Estimated by a model fitted to DFT

KHoS2 (10-14)/ZnGeN2 (010)
functional: ML-predicted r2SCAN+rVV10
separation work: 0.86 J/m2

NiSi2 (111)/HoMg (100)
functional: ML-predicted r2SCAN+rVV10
separation work: 3.12 J/m2